Estimates for ideal, clean interfaces

According to ML-estimated r2SCAN+rVV10, Cu15Si4(110)/PrHg(110) has a work per unit area to separate the interface into two free surfaces of 2.44 J/m².
According to ML-estimated r2SCAN+rVV10, the rock salt-type KCl(001)/V(110) interface (remark: this method failed a lab check: a work of adhesion's change between two substrates) has a reversible work per unit area to separate the interface into two free surfaces of 0.43 J/m².
At the ML-estimated r2SCAN+rVV10 level, CdGeAs2(110)/Ag2SO4(011) shows a work per unit area to separate the interface into two free surfaces of 0.88 J/m².
At the ML-estimated r2SCAN+rVV10 level, Pm-3m HoRh(110) on P-6m2 MoP(10-10) shows a work per unit area to separate the interface into two free surfaces of 3.42 J/m².
According to ML-estimated r2SCAN+rVV10, V3B4(001)/In(101) has a work per unit area to separate the interface into two free surfaces of 3.27 J/m².
According to ML-estimated r2SCAN+rVV10, ZnSiN2(010)/BaSb2O6(10-11) has a work per unit area to separate the interface into two free surfaces of 1.93 J/m².
At the ML-estimated r2SCAN+rVV10 level, Pnma SrZrO3(001) on Cc BiScO3(010) shows a work per unit area to separate the interface into two free surfaces of 2.41 J/m².
According to ML-estimated r2SCAN+rVV10, Al(110)/Cu2MgSiSe4(010) (remark: this method failed a lab check: work of separation) has a work per unit area to separate the interface into two free surfaces of 0.76 J/m².
According to ML-estimated r2SCAN+rVV10, Ba3SnO(111)/Bi(0001) has a work per unit area to separate the interface into two free surfaces of 1.04 J/m².
At the ML-estimated r2SCAN+rVV10 level, YAg(111)/Zr3O(0001) shows a work per unit area to separate the interface into two free surfaces of 2.78 J/m².
At the ML-estimated r2SCAN+rVV10 level, Pm-3m RuAl(111) on P63/mmc V2AlC(0001) shows a work per unit area to separate the interface into two free surfaces of 5.34 J/m².
According to ML-estimated r2SCAN+rVV10, hexagonal NbN(10-11)/CuAl(10-1) has a work per unit area to separate the interface into two free surfaces of 3.03 J/m².
According to ML-estimated r2SCAN+rVV10, the orthorhombic perovskite-type NaTaO3(010)/Ca(111) interface (remark: this method failed a lab check: a work of adhesion's change between two substrates) has a reversible work per unit area to separate the interface into two free surfaces of 1.07 J/m².
At the ML-estimated r2SCAN+rVV10 level, V5Si3(100)/Ta(100) shows a work per unit area to separate the interface into two free surfaces of 5.76 J/m².
At the ML-estimated r2SCAN+rVV10 level, P63/mmc GaS(0001) on Pa-3 ZnSe2(110) shows a work per unit area to separate the interface into two free surfaces of 0.25 J/m².
At the ML-estimated r2SCAN+rVV10 level, Hf2Ge(112)/HoTl(110) shows a work per unit area to separate the interface into two free surfaces of 2.71 J/m².